At the ML-r2SCAN+rVV10 level, amorphous Ge45Ti23Ca21Al11 oxide (remark: a learned potential made the glass) shows a formation energy per atom of -2.6 eV atom⁻¹.

At the ML-r2SCAN+rVV10 level, amorphous Ti57Nb37Zn6 oxide (remark: a learned potential made the glass) shows a formation energy per atom of -3.0 eV atom⁻¹.

At the ML-r2SCAN+rVV10 level, Sr–Hf–O glass (23.5 at.% Sr, 17.7 at.% Hf and 58.8 at.% O) (remark: a learned potential made the glass) shows a formation energy per atom of -3.5 eV atom⁻¹.

According to ML-r2SCAN+rVV10, GeSbS glass (atomic ratio Ge:Sb:S = 6:22:72) (remark: a learned potential made the glass) has a formation energy per atom of -0.1 eV atom⁻¹.

At the ML-r2SCAN+rVV10 level, Te–Ti–Nb–O glass (14.5 at.% Te, 11.3 at.% Ti, 6.5 at.% Nb and 67.7 at.% O) (remark: a learned potential made the glass) shows a formation energy per atom of -2.2 eV atom⁻¹.

At the ML-r2SCAN+rVV10 level, Hf–Si–O–N glass (35.7 at.% Hf, 4.4 at.% Si, 19.2 at.% O and 40.7 at.% N) (remark: a learned potential made the glass) shows a formation energy per atom of -2.3 eV atom⁻¹.

According to ML-r2SCAN+rVV10, Zr–La–Si–Ti–O glass (13.3 at.% Zr, 9.4 at.% La, 7.7 at.% Si, 4.5 at.% Ti and 65.1 at.% O) (remark: a learned potential made the glass) has a formation energy per atom of -3.5 eV atom⁻¹.

At the ML-r2SCAN+rVV10 level, amorphous Hf56C44 at 2.223 g/cm³ (remark: a learned potential made the glass) shows a formation energy per atom of -0.6 eV atom⁻¹.

At the ML-r2SCAN+rVV10 level, Si–Al–Ba–O glass (21.3 at.% Si, 10.6 at.% Al, 4.8 at.% Ba and 63.3 at.% O) (remark: a learned potential made the glass) shows a formation energy per atom of -3.1 eV atom⁻¹.

According to ML-DFT-r2SCAN, FeGeB glass (atomic ratio Fe:Ge:B = 59:11:30) (remark: a learned potential made the glass) has a formation energy per atom of 0.0 eV atom⁻¹.

At the ML-r2SCAN+rVV10 level, Si–Ca–O–N glass (35.4 at.% Si, 4.4 at.% Ca, 30.1 at.% O and 30.1 at.% N) (remark: a learned potential made the glass) shows a formation energy per atom of -2.0 eV atom⁻¹.

According to ML-r2SCAN+rVV10, Zr–Hf–Ge–O glass (24.7 at.% Zr, 4.7 at.% Hf, 4 at.% Ge and 66.7 at.% O) (remark: a learned potential made the glass) has a formation energy per atom of -3.5 eV atom⁻¹.

According to ML-r2SCAN+rVV10, Zn–In–Sn–B–O glass (22.2 at.% Zn, 13.5 at.% In, 4.4 at.% Sn, 3.5 at.% B and 56.4 at.% O) (remark: a learned potential made the glass) has a formation energy per atom of -1.7 eV atom⁻¹.

At the ML-r2SCAN+rVV10 level, GaSiN glass (atomic ratio Ga:Si:N = 46:25:29, density 2.683 g/cm³) (remark: a learned potential made the glass) shows a formation energy per atom of -0.3 eV atom⁻¹.

At the ML-r2SCAN+rVV10 level, amorphous Te51In7Se42 (remark: a learned potential made the glass) shows a formation energy per atom of 0.0 eV atom⁻¹.

According to ML-DFT-r2SCAN, CuFeB glass (atomic ratio Cu:Fe:B = 40:27:33) (remark: a learned potential made the glass) has a formation energy per atom of 0.1 eV atom⁻¹.

At the ML-r2SCAN+rVV10 level, Si–Ba–B–Y–O glass (19.3 at.% Si, 8.3 at.% Ba, 5.7 at.% B, 4.5 at.% Y and 62.2 at.% O) (remark: a learned potential made the glass) shows a formation energy per atom of -3.1 eV atom⁻¹.

According to ML-r2SCAN+rVV10, Nb–Si–O glass (27.6 at.% Nb, 1.1 at.% Si and 71.3 at.% O) (remark: a learned potential made the glass) has a formation energy per atom of -2.8 eV atom⁻¹.

At the ML-r2SCAN+rVV10 level, ZnHfGaSb glass (atomic ratio Zn:Hf:Ga:Sb = 49:18:4:29) (remark: a learned potential made the glass) shows a formation energy per atom of -0.1 eV atom⁻¹.

According to ML-r2SCAN+rVV10, amorphous Ti77B23 oxynitride with 50% N (remark: a learned potential made the glass) has a formation energy per atom of -2.2 eV atom⁻¹.

According to ML-r2SCAN+rVV10, P–Ta–O glass (14.3 at.% P, 14.3 at.% Ta and 71.4 at.% O) (remark: a learned potential made the glass) has a formation energy per atom of -2.7 eV atom⁻¹.

According to ML-r2SCAN+rVV10, Hf–La–O–N glass (27.8 at.% Hf, 11.9 at.% La, 33.7 at.% O and 26.5 at.% N) (remark: a learned potential made the glass) has a formation energy per atom of -2.8 eV atom⁻¹.

According to ML-DFT-r2SCAN, CoSiTe glass (atomic ratio Co:Si:Te = 27:57:16) (remark: a learned potential made the glass) has a formation energy per atom of 0.0 eV atom⁻¹.

At the ML-r2SCAN+rVV10 level, amorphous P17Hf30Se22Te31 (remark: a learned potential made the glass) shows a formation energy per atom of -0.8 eV atom⁻¹.

At the ML-r2SCAN+rVV10 level, GeSiTe glass (atomic ratio Ge:Si:Te = 52:9:39) (remark: a learned potential made the glass) shows a formation energy per atom of 0.1 eV atom⁻¹.

According to ML-r2SCAN+rVV10, Al–W–La–O glass (30 at.% Al, 4.1 at.% W, 3.4 at.% La and 62.5 at.% O) (remark: a learned potential made the glass) has a formation energy per atom of -3.1 eV atom⁻¹.

According to ML-r2SCAN+rVV10, Si–Zn–O glass (21.6 at.% Si, 17.6 at.% Zn and 60.8 at.% O) (remark: a learned potential made the glass) has a formation energy per atom of -2.5 eV atom⁻¹.

At the ML-r2SCAN+rVV10 level, Hf–Si–O–N glass (26.7 at.% Hf, 9.9 at.% Si, 44.4 at.% O and 19 at.% N) (remark: a learned potential made the glass) shows a formation energy per atom of -2.9 eV atom⁻¹.

At the ML-r2SCAN+rVV10 level, amorphous La67H21B12 at 2.244 g/cm³ (remark: a learned potential made the glass) shows a formation energy per atom of -0.1 eV atom⁻¹.

According to ML-r2SCAN+rVV10, SiB1.439 glass (density 2.350 g/cm³) (remark: a learned potential made the glass) has a formation energy per atom of 0.3 eV atom⁻¹.

According to ML-r2SCAN+rVV10, AsTeSe glass (atomic ratio As:Te:Se = 8:39:53) (remark: a learned potential made the glass) has a formation energy per atom of 0.1 eV atom⁻¹.

According to ML-r2SCAN+rVV10, InGeTe glass (atomic ratio In:Ge:Te = 17:50:33) (remark: a learned potential made the glass) has a formation energy per atom of 0.0 eV atom⁻¹.